1. orthorhombic V3Tl2PO11 (Amm2, No. 38), Cu in an interstitial position: an ML model of the study of a defect (r2SCAN, against HSE06's band edges) (remark: further charges may be stable) formation energy of the defect with the Fermi level at mid-gap, under growth conditions that favour it 0.35 eV
2. orthorhombic SnSr4GeS5 (I222, No. 23): ML-DD-RSH-CAM with spin-orbit coupling estimated band-gap energy 1.78 eV